Crystal, Space group, Case, Method, Remark, Result
CdCl2, Ibam, Sc on Cd's site, ML-HSE06 hybrid DFT, further charges may be stable, (+/0) CTL above the VBM 3.96 eV
Al0.75Ga0.25As0.4375P0.5625/Al0.75In0.25P heterojunction on Ge(110), -, -, ML-HSE06 + SOC, this method failed a lab check, barrier height for electrons going from Al0.75Ga0.25As0.4375P0.5625 to In0.25Al0.75P -0.07 eV